| crystal | symmetry | system | method | antisite pair formation energy (nearby sites) [eV] |
|---|---|---|---|---|
| carlfriesite (CaO8Te3) | - | Ca and Te on each other's sites, charge: 0 | ML-DFT (r2SCAN) | 1.6 |
| platinum sulfide Pt4S | P-421c | Pt and S on each other's sites, charge: 0 | ML-DFT (r2SCAN) | 2.0 |
| GeIn2Te | I-42d | Ge and In on each other's sites, charge: 0 | ML-r2SCAN+rVV10 | 1.5 |
| ordered Hf0.875Ti0.125O2 | I-4m2 | Hf and Ti on each other's sites, charge: 0 | ML-DFT (r2SCAN) | 0.1 |